Rough figures, taken from calculations and perturbed at random.

For a system consisting of Si on Ga's site next to interstitial H in β-Ga2O3 (C2/m), the approximate HSE06 transition level below conduction band (+2/0) is about 0.17 eV.
If you need the activation energy of diffusion for Pd migration by the vacancy mechanism in Pt (Fm-3m, fcc, on Pt's site, paired with a vacancy of Pt), approximate r²SCAN gives 1.60 eV.
For Re migration by the vacancy mechanism in TaN (P-6m2, WC-type, on Ta's site, paired with a vacancy of Ta), approximate r²SCAN gives the upper bound on the migration barrier (in all three dimensions) as about 4.12 eV.
Result for silicon sitting on aluminum or indium sites where the In0.5Al0.5As layer meets the underlying InP(001) (incorporated dose: 1.43x10^14 at/cm2), approximate HSE06 level, segregation energy (from the interior of InP): -0.09 eV.
Result for Cmcm FeAl6(001)/R-3m GeSb2Te4(0001) (remark: this method failed a lab check: work of separation), approximate r2SCAN+rVV10 level, work of separation: about 0.97 J/m².
Question: For manganese in iridium at 850 K, what is the segregation energy at the deepest site in approximate r²SCAN? Answer: 0.06 eV.
With approximate r²SCAN, the migration barrier (in all three dimensions) for Si migration by the vacancy mechanism in BN (F-43m, zinc-blende, on B's site, paired with a vacancy of B, charge -2) is 3.83 eV.
With the approximate r²SCAN functional, the upper bound on the migration barrier (in all three dimensions) for the P–vacancy pair moving on the As sublattice in ordered In0.5Ga0.5As (P-4m2, ordered zinc-blende, q=+1) works out to about 2.3 eV.
Turning to the (Si_Hf–W_Hf) defect complex in ordered Hf0.5Zr0.5O2 (Pc, compositionally ordered alloy) (remark: some electrons of Si_Hf–W_Hf(-6) may be the host's own; Si_Hf–W_Hf(-6) may not be converged; the host may rearrange around Si_Hf–W_Hf(-6); some electrons of Si_Hf(-2) may be the host's own; some electrons of W_Hf(-4) may be the host's own), the approximate PBE0 binding energy (positive if they attract) (Si_Hf(-2) + W_Hf(-4) → Si_Hf–W_Hf(-6)) amounts to about -0.52 eV.
